Q: What does ML-r²SCAN+rVV10 give for C$_6$H$_7$ClO$_3$ in P2$_1$/m, no. 11?
A: The electron density of states mass is 6.2 m_e.